{"formula": "triclinic Ce2Ba3O(101) surface", "sg": "P-1", "xc": "ML-r2SCAN+rVV10", "surface energy σ [J/m2]": 0.47}
{"formula": "interface between Bi(0001) and rock salt-type BaO(001)", "xc": "ML-r2SCAN+rVV10", "remark": "this method failed a lab check", "ideal work of separation (W_sep) [J/m2]": 0.40}
{"formula": "monoclinic SnONBr(001) surface", "sg": "P2_1/m", "xc": "ML-r2SCAN+rVV10", "surface energy σ [J/m2]": 0.14}
{"formula": "CaAl2/AlN(000-1) interface", "xc": "ML-r2SCAN with HSE06 band edges", "remark": "this method failed a lab check", "Φ_Bn [eV]": 1.65}
{"formula": "Sr4Mg8Fe18O39", "sg": "R-3m", "xc": "ML-HSE", "ε_∞": 4.44}
{"formula": "monoclinic NiNb2Se6(11-1) surface", "sg": "C2/m", "xc": "an ML model of the study of adsorption in HSE06+D4 (starting from r2SCAN+rVV10's structures)", "adsorption energy ΔE_S calculated with HSE06+D4 [eV]": 0.32}
{"formula": "HgZnSe (50% Hg)–AlAsSb (50% Sb) heterointerface, (001) orientation, at the in-plane lattice constant of GaAs", "xc": "ML-HSE06 + SOC", "remark": "this method failed a lab check", "valence band offset (Hg0.5Zn0.5Se relative to AlAs0.5Sb0.5) [eV]": -0.64}
{"formula": "tetragonal Ni5CrAg4", "sg": "P4/mmm", "xc": "ML-r²SCAN", "formation enthalpy [eV per atom]": 0.18}
{"formula": "triclinic PtRb2I4Br2", "sg": "P1", "xc": "ML-r2SCAN+rVV10", "G [GPa]": 5.4}
{"formula": "Mg2NbRh3", "sg": "Pmma", "case": "(100) surface", "xc": "ML-r²SCAN", "work function φ [eV]": 4.36}
{"formula": "cubic Rh3Pa3Sb4(321) surface", "sg": "I-43d", "xc": "ML-r2SCAN+rVV10", "surface energy σ [J/m2]": 1.56}
{"formula": "amorphous silicon-nitrogen-hydrogen (47 at.% Si, 25 at.% N and 28 at.% H, mass density 2.495 g cm⁻³)", "xc": "ML-r2SCAN+rVV10", "remark": "a learned potential made the glass", "Young's modulus E [GPa]": 136}